crystal & symmetry & theory & result \\
\hline
rhombohedral Ga$_{4}$O$_{8}$RaSr & R3m & ML-DFT (r2SCAN) & ion-clamped dielectric constant 3.27 \\
triclinic B$_{6}$CdF$_{36}$Mn$_{3}$Sb$_{2}$ & P1 & ML-hybrid DFT (HSE06) & ion-clamped dielectric constant 1.93 \\
Al4TeWO12 & P-3m1 & ML-hybrid DFT (HSE06) & ion-clamped dielectric constant 3.90 \\
orthorhombic Cl$_{2}$NbO$_{2}$Tl & Amm2 & ML-DFT (r2SCAN) & clamped-ion permittivity ε$_{∞}$ computed with the r2SCAN functional 4.53 \\
tetragonal KMg$_{2}$RbSb$_{2}$ & P4mm & ML-hybrid DFT (HSE06) & ion-clamped dielectric constant 6.65 \\
cubic CdTe$_{4}$Tl$_{2}$ & Fd-3 & ML-DFT (r2SCAN) & clamped-ion permittivity ε$_{∞}$ computed with the r2SCAN functional 14.7 \\
tetragonal strontium magnesium disilicate & P-42$_{1}$m & ML-hybrid DFT (HSE06) & ion-clamped dielectric constant 2.64 \\
monoclinic C$_{3}$H$_{3}$O$_{3}$N$_{3}$ & C2/c & ML-DFT (r2SCAN) & ion-clamped dielectric constant 2.55 \\